Properties predicted by machine learning for possibly hypothetical materials (not calculations).

We ran ML-r2SCAN+rVV10 on C11H19NO [P2_1, no. 4] and found that its mean electron effective mass is 5.0 m_e. When LaPuO4 [P4/mmm, no. 123] is calculated with ML-r2SCAN, the mean electron effective mass is 2.38 m_e. When Ba3PO2N2H [C2/c, no. 15] is calculated with ML-r2SCAN, the mean electron effective mass is 1.18 m_e. When Mg2Si4SnAs5 [P3_221, no. 154] is calculated with ML-r2SCAN, the mean electron effective mass is 0.51 m_e.